rhombohedral intermetallic Ca2Sc2Au3 in R3m, No. 160 was studied in ML-DFT (r2SCAN), where its predicted VBM–CBM gap equals 0.00 eV.